# Estimates from a network trained on simulations for known or invented materials (not first-principles results)

Cs2Sb4O11 (C2/m), Sr on Cs's site; ML-DD-RSH-CAM (remark: further charges may be stable); charge-state transition level (−1/0) referenced to the VBM 5.44 eV